Estimates, from a fitted model

# ML-estimated bulk modulus B [GPa]; ML-estimated enthalpy of formation [eV atom⁻¹]
tetragonal Rh2.04Mn1.58Sb0.42 (I4/mmm) 162 -0.43
BaY2 22.5 -0.01
Si2O 66 -1.06
hexagonal As4H4NClO6 (P6/mmm) 25.6 -0.98
TbAl12 79 -0.18
CoCuNi3 174 -0.03
Ag3P 81 0.03
Ti3PtC 197 -0.85
LaAgPb 59 -0.52
K2AlO3 60 -2.47
Li0.01Mg0.99O 162 -3.13
Sr4CoCN5 68 -0.79
orthorhombic perovskite SmGaO3 185 -3.09
Ba2SrH6 32.9 -0.62
SmRh2K2N 42.6 -0.43
CaHfF6 44.6 -4.10
K1.2Na0.8O 39.6 -1.34
MnO6Cl2 15.0 -0.40
cubic Co2S3 (Ia-3) 107 -0.52
Cs2Mg2BeF8 41.5 -3.56
MgGa10Si3 67 -0.06
W4Al2O15 56 -2.44
InN2 165 0.32
monoclinic Ru2AsBrO4 (P21/m) 57 -1.08